Estimates from a network trained on simulations for known or invented materials:

Calculations on K2MnS2 (space group Ibam, #72) with ML-r2SCAN+rVV10 and HSE06 yield an ε_∞ of 3.5.